Estimates, from a fitted model

Columns: ML-estimated Debye temperature [kelvin]; ML-estimated atomic volume [Å³ per atom]; ML-estimated point of fusion [K]; ML-estimated modulus of compression [gigapascals]
Ga0.9Hg0.1Sb0.93Te0.07 is 242, 28.8, 870, 56
AsEuNi (No. 216) is 246, 20.0, 1600, 74
CePt0.38Pd1.62B2C is 358, 13.15, 1800, 169
half-Heusler PtSbTm is 258, 22.7, 2000, 128
Al4Hf3Ni4 (No. 217) is 346, 15.09, 1600, 148
NaNiPS4 is 255, 20.9, 1000, 25.6
oxygen difluoride is 156, 14.65, 97, 4.44
V4Pd3Te16 is 161, 25.8, 1000, 37.8